orthorhombic Zn3Ni2Y5 (Cmcm) by ML-DFT (r2SCAN) → ħω_p (r²SCAN) 2.38 eV